Crystal, Space group, Case, Functional, WF [eV]
intermetallic Zn5Cd5Bi14, "Cmc2_1, no. 36", (111) face, ML-r2SCAN+rVV10, 4.19
cobalt iridium boride Co2IrB, "Pnma, no. 62", (201) face, ML-r²SCAN, 4.98